Estimates, from a fitted model

Table. ML-estimated average atomic volume [Å³].
As2Al2H4C2O9F2 | 11.44
monoclinic ZnH16Ga6N2Cl4 (P2_1/m) | 14.43
Na2Li2Eu4Nb2O13 | 12.71
FeSeF | 16.41
SnH6NOI5 | 23.0
Er2TeSe2O13 | 14.58
AgH2IO5 | 11.88
CuBiH7C7O6 | 10.90
MgBi2B2O7 | 11.95
Rb3AsO4 | 19.77
monoclinic CrSe3 (P2_1/m) | 20.9
Y0.76Lu0.24MnO3 | 11.99
MoIBr | 31.4
YbFe4Sn8 | 19.53
LiGa2Mn | 14.57
Ca3BiGe | 29.6